Estimated by a model fitted to DFT

ML-r2SCAN+rVV10 gives P4/mmm CuAu(101) on I4/mmm Sr4P2O(101) (remark: this method failed a lab check: work of separation) a work of separation W_sep of 1.43 J/m². ML-r2SCAN+rVV10 gives the tetragonal Ba₂OTe(001)/columbite CaNb₂O₆(010) interface a work of separation W_sep of 0.8 J/m². ML-r2SCAN+rVV10 predicts that the Ru(0001)–YAlO₃(010) (orthorhombic perovskite type) interface (remark: this method failed a lab check: a work of adhesion's change between two substrates) has a work of separation W_sep of 2.31 J/m². ML-r2SCAN+rVV10 gives the hexagonal V₂AlC(0001)/rocksaline MgMoN₂(0001) interface (remark: this method failed a lab check: work of separation) a work of separation W_sep of 2.48 J/m². ML-r2SCAN+rVV10 gives the cubic Ir(111)/α2-Ti₃Al(0001) interface a work of separation W_sep of 6.1 J/m². ML-r2SCAN+rVV10 predicts that Cmcm BaPdS2(110) on I-42d AgGaSe2(110) has a work of separation W_sep of 0.55 J/m². ML-r2SCAN+rVV10 predicts that the fcc Ag(111)/kagome CoSn(101̄0) interface has a work of separation W_sep of 2.29 J/m². ML-r2SCAN+rVV10 predicts that R-3m Ca2Pt3O8(0001) on R-3m SrCN2(01-12) has a work of separation W_sep of 0.95 J/m². ML-r2SCAN+rVV10 predicts that the hexagonal Nb₂GaC(0001)/trigonal ZrTe₂(0001) interface has a work of separation W_sep of 1.98 J/m². ML-r2SCAN+rVV10 gives Fd-3m LaRu2(111) on P63/mmc Os(10-11) a work of separation W_sep of 3.95 J/m². ML-r2SCAN+rVV10 predicts that P-6m2 TaN(11-20) on I4/mcm CuAl2(110) has a work of separation W_sep of 3.16 J/m². ML-r2SCAN+rVV10 predicts that the rock-salt HoS(100)/cubic K₂Se(111) interface (remark: this method failed a lab check: work of separation) has a work of separation W_sep of 0.41 J/m². ML-r2SCAN+rVV10 predicts that Fm-3m Ar(100) on I-42d SiO2(001) has a work of separation W_sep of 0.13 J/m². ML-r2SCAN+rVV10 gives the tetragonal HgCdTe₂(100) [zincblende (110)]/hexagonal BN(0001) interface a work of separation W_sep of 0.24 J/m². ML-r2SCAN+rVV10 predicts that the orthorhombic Sr₂Ge(100)/monoclinic Ta₂O₅(111) interface has a work of separation W_sep of 1.38 J/m². ML-r2SCAN+rVV10 predicts that P42/mnm MgF2(100) on I4/mmm OsAl2(101) has a work of separation W_sep of 1.21 J/m². ML-r2SCAN+rVV10 predicts that the tetragonal Nb₃B₂(100)/rhombohedral CuAlO₂(011̄2) interface (remark: this method failed a lab check: work of separation) has a work of separation W_sep of 1.89 J/m². ML-r2SCAN+rVV10 predicts that Pm-3m ScAl3(110) on P3221 SiO2(01-11) (remark: this method failed a lab check: work of separation) has a work of separation W_sep of 2.12 J/m². ML-r2SCAN+rVV10 predicts that the hexagonal Cr₂AlC(101̄0)/hexagonal SrAs(101̄0) interface (remark: this method failed a lab check: work of separation) has a work of separation W_sep of 1.35 J/m². ML-r2SCAN+rVV10 gives the zircon-type TaBO₄(110)/rhombohedral TlBiS₂(101̄4) interface a work of separation W_sep of 0.39 J/m². ML-r2SCAN+rVV10 gives the rhombohedral LiCoO₂(101̄4)/cubic MgSe(100) interface a work of separation W_sep of 0.49 J/m². ML-r2SCAN+rVV10 predicts that the hexagonal WC(112̄0)/hexagonal TiSe(101̄0) interface has a work of separation W_sep of 2.93 J/m². ML-r2SCAN+rVV10 gives R-3m Ca2PI(10-14) on F-43m HfPdSn(100) a work of separation W_sep of 1.69 J/m². ML-r2SCAN+rVV10 predicts that the cubic SrMg(111)/hcp Lu(0001) interface has a work of separation W_sep of 1.81 J/m².